Approximate values from a learned model for real and hypothetical materials (not calculations).

[ML-r²SCAN+rVV10 shifted to the HSE06 gap] GdScH2I4 [P-6m2]: absorption coefficient at 589 nm from direct transitions = 0.0 per μm
[ML-r²SCAN+rVV10 shifted to the HSE06 gap] CuScTe2 [P42/n]: absorption coefficient at 589 nm from direct transitions = 24.8 per μm
[ML-r²SCAN+rVV10 shifted to the HSE06 gap] K2LiInBi2 [Ibam]: absorption coefficient at 589 nm from direct transitions = 27.4 per μm
[ML-r²SCAN+U shifted to the HSE06 gap] Bi3NiO6 [P1]: absorption coefficient at 589 nm from direct transitions = 13.3 per μm
[ML-r²SCAN shifted to the HSE06 gap] Ac4Zn2CoSn3S11 [P-3m1]: absorption coefficient at 589 nm from direct transitions = 3.2 per μm
[ML-r²SCAN shifted to the HSE06 gap] LaNb3(PO4)6 [R3]: absorption coefficient at 589 nm from direct transitions = 0.0 per μm
[ML-r²SCAN shifted to the HSE06 gap] Ca2NbN3 [C2/c]: absorption coefficient at 589 nm from direct transitions = 0.1 per μm
[ML-r²SCAN shifted to the HSE06 gap] KNb(AsO4)2 [C2/m]: absorption coefficient at 589 nm from direct transitions = 0.0 per μm